Neural-network predictions for real and hypothetical materials.

ML-r2SCAN run on crystalline W3Ag on amorphous Al2O3 (remark: a learned potential made the glass; this method failed a lab check) finished: metal gate effective work function = 4.36 eV
ML-r2SCAN+rVV10 run on K(110) on Co-ended CoSi(111) (FeSi structure) (remark: this method failed a lab check) finished: work of separation W_sep = 1.33 J m-2